Crystal & Space group & System & Functional & Remark & Result \\
\hline
largely disordered BeMo/ZrO$_2$ stack & - & - & ML-r2SCAN & a learned potential made the glass & ideal work of separation with unrelaxed surfaces 3.09 J/m² \\
U$_4$CaRaO$_{14}$ & P2, monoclinic & - & ML-r2SCAN & - & clamped-ion dielectric permittivity ε(∞) 4.53 \\
Ga$_2$Fe & I4$_1$/amd, tetragonal & (110)-oriented surface & ML-PBEsol & - & work function Φ 4.59 eV \\
amorphous As50La32Y10Al8 oxide & - & - & ML-r2SCAN & a learned potential made the glass & energy of formation per atom -2.79 eV/atom \\
Al$_{0.74}$La$_{0.14}$P$_{0.12}$O$_{1.62}$ glass & - & - & ML-r²SCAN with HSE06's shift & a learned potential made the glass; this method failed a lab check & estimated Tauc optical gap 6.51 eV \\
UIn$_2$O$_6$ & C2/m, monoclinic & temperature: 300 & ML-r2SCAN & - & lattice contribution to the thermal conductivity at 300 K (directional average, single isotope per element, r2SCAN + BTE) 7.6 W m⁻¹ K⁻¹ \\
antimony(III,V) oxide & P4$_2$/mnm, tetragonal & - & ML-r²SCAN+U & - & shear modulus μ 68 GPa \\
As$_5$Ga$_3$ & Pmma, orthorhombic & (011)-oriented surface & ML-r2SCAN & - & surface energy γ 0.54 J/m² \\
Co$_5$In$_9$Al$_2$MnSc$_4$ & P4/mmm, tetragonal & (105)-oriented surface & ML-r2SCAN & - & work function Φ 4.23 eV \\
Fe$_6$OF$_{11}$ & P1, triclinic & (001)-oriented surface, from the bulk band edges & ML-r²SCAN+U & - & ionization potential 5.40 eV \\
1L-phosphorene supported on NbC (100) & - & - & ML-r²SCAN+rVV10 & - & work of separation without relaxation 0.92 J/m² \\
lead metatantalate & Pnma, orthorhombic & - & ML-PBE0 & - & static k value 75 \\
In$_{0.0625}$Al$_{0.3125}$Ga$_{0.625}$N/AlN heterojunction (substrate: Al$_{0.9375}$Ga$_{0.0625}$N(0001)) & - & - & ML-HSE06 + SOC & this method failed a lab check & VBM of In$_{0.0625}$Al$_{0.3125}$Ga$_{0.625}$N relative to AlN 0.70 eV \\
TiRh5 & Cmmm & (131) surface & an ML model of the study of adsorption in HSE06+D4 (starting from r²SCAN's structures) & - & adsorption energy of nitrogen from HSE06 with the D4 dispersion correction -0.97 eV \\
Zn$_{0.68}$Ta$_{0.32}$O$_{1.48}$ glass & - & - & ML-r2SCAN & a learned potential made the glass & low-frequency dielectric constant 16.2 \\
Na$_{0.55}$Si$_{0.37}$Ti$_{0.08}$O$_{1.175}$ glass & - & - & ML-r²SCAN+rVV10 & a learned potential made the glass & Young's modulus (Y) 49.9 GPa \\